Estimated by a model fitted to DFT

Task: estimate the ML-predicted HSE06 result for the 1NN complex of a single Re atom replacing La with the Hf_La substitutional defect in hexagonal La2O3 (remark: shallow levels aren't counted).
Answer: 0/-1 thermodynamic level (from VBM) 4.5 eV

Task: estimate the estimated HSE06 result for the Cu_i-H_i complex in m-HfO2 (remark: shallow levels aren't counted).
Answer: position of the +2/0 level above the VBM 3.64 eV

Task: estimate the ML-predicted HSE06 result for the Al interstitial next to W occupying one Al site in α-Al2O3 (remark: shallow levels aren't counted).
Answer: ε(+1/0) referenced to the valence band edge 5.81 eV

Q: What does ML-predicted HSE06 give for La replacing a Zr atom next to a Ni_i interstitial in monoclinic ZrO2 (remark: shallow levels aren't counted)?
A: The transition level for +3/+2 relative to the VBM is 0.34 eV.